These calculated values have been blurred a little, so none is exact

- diamond cubic Si (Fd-3m), H_i defect next to an extra F atom between lattice sites: approximate HSE06 binding energy in the neutral charge state 1.86 eV
- 4H-SiC, N substituting for C in the first coordination shell of Mg at a site normally held by Si: approximate HSE06 transition level for +1/0 relative to the VBM -0.5 eV
- GaN (P63mc), B_int, q = +1, wurtzite: approximate HSE06 long-range migration barrier (within the (0 0 1) plane) 1.31 eV
- m-ZrO2, substitutional Ga on the Zr sublattice beside F on the O site: approximate HSE06 (remark: the host may rearrange around F_O–Ga_Zr(+2); the host may rearrange around Ga_Zr(+2)) binding energy for E_F pinned at the host's own trapped hole's level 0.13 eV
- hexagonal La2O3 (P-3m1), substitutional Hf on the La site and substitutional Zr on the La site side by side: approximate HSE06 binding energy (attraction positive) for Hf_La(-1) + Zr_La(-1) → Hf_La–Zr_La(-2) 0.49 eV
- monoclinic HfO2, N at an interstitial site and a single N interstitial on neighbouring sites: approximate HSE06 (remark: N_i can rearrange into a lower defect) defect-pair binding energy for N_i(+2) + N_i(+2) → N_i–N_i(+4) 0.07 eV
- 2H-AlN, Zr_Al-H_i pair: approximate HSE06 neutral complex dissociation energy 4.16 eV
- HfSiO4 (I41/amd), vacancy on the O sublattice next to an empty Hf lattice site: approximate HSE06 (remark: v_Hf(-4) may not be converged) charge-conserving binding energy for v_Hf(-4) + v_O(+2) → v_Hf–v_O(-2) 3.58 eV
- wurtzite ZnO, C_O with a neighbouring V_O [0]: approximate r2SCAN migration enthalpy (in all three dimensions) 1.95 eV
- theta-Al2O3, Mg on the Al sublattice and F occupying one O site on neighbouring sites: approximate HSE06 binding energy (positive if they attract) (Fermi level at the valence band's top) 0.34 eV
- zinc-blende GaP, Mg_Ga-V_P pair: approximate HSE06 (remark: v_P can rearrange into a lower defect) binding energy of the complex formed via Mg_Ga(-1) + v_P(+3) → Mg_Ga–v_P(+2) 0.85 eV
- Hf0.5Zr0.5O2 in hafnia's polar orthorhombic form, with Hf and Zr in alternate (001) planes, Zr vacancy: approximate HSE06 (remark: the host may rearrange around v_Zr(-1); v_Zr can rearrange into a lower defect) ε(-1/-2) above the valence band maximum 2.23 eV